Learned estimates of DFT results for possibly hypothetical materials.

ML-HSEsol run on Mg2ZnTeSe2 [Cmc2_1, No. 36] finished: formation energy = -1.11 eV per atom
ML-r²SCAN and r²SCAN+rVV10 run on Sr2AlGeAs [I41/a] finished: electronic permittivity = 12.4